ML-r2SCAN+rVV10 with HSE06 band edges gives orthorhombic antimony selenide (100) contacted by face-centered cubic aluminum(100), coincidence cell 3 (remark: this method failed a lab check) a hole barrier of 1.0 eV.